Surrogate-model predictions

R-3 ZnTiO3(0001) on P-3m1 SrMg2As2(0001) by surrogate r²SCAN+rVV10 → work of separation W_sep 1.53 J m-2
Ca2PI(10-14) (R-3m) with a CsCl(110) (Pm-3m) overlayer by surrogate r²SCAN+rVV10 → work of separation W_sep 0.43 J m-2
Ho(10-10) (P6_3/mmc) with a Cr3C2(001) (Pnma) overlayer by surrogate r²SCAN+rVV10 → work of separation W_sep 3.68 J m-2
Imm2 Cu2SnTe3(010) on Fm-3m ThP(100) by surrogate r²SCAN+rVV10 → work of separation W_sep 0.86 J m-2
TiAl(101)/Si-ended RuSi(111) by surrogate r²SCAN+rVV10 (remark: this method has passed no lab check, and failed one on pairs that react) → work of separation W_sep 3.29 J m-2
Ge(110) (Fd-3m) with a ZrAl3(101) (I4/mmm) overlayer by surrogate r²SCAN+rVV10 (remark: this method failed a lab check: work of separation) → work of separation W_sep 2.35 J m-2
Ti2C(110) (Fd-3m) with a WC(10-10) (P-6m2) overlayer by surrogate r²SCAN+rVV10 → work of separation W_sep 4.2 J m-2
KCl(100) (Fm-3m) with an YH2(110) (Fm-3m) overlayer by surrogate r²SCAN+rVV10 (remark: this method failed a lab check: work of separation) → work of separation W_sep 0.42 J m-2
Ir(001)/Li2O(111) by surrogate r²SCAN+rVV10 (remark: this method failed a lab check: a work of adhesion's change between two substrates) → work of separation W_sep 1.06 J m-2
Y2S3(10-1) (P2_1/m) with a Pd3Te2(010) (Cmcm) overlayer by surrogate r²SCAN+rVV10 (remark: this method failed a lab check: work of separation) → work of separation W_sep 0.91 J m-2
V(110) on YPO4(100) (zircon structure) by surrogate r²SCAN+rVV10 (remark: this method failed a lab check: a work of adhesion's change between two substrates) → work of separation W_sep 1.28 J m-2
P63/mmc Ta4AlC3(0001) on P63/mmc Ti3Al(20-21) by surrogate r²SCAN+rVV10 → work of separation W_sep 4.69 J m-2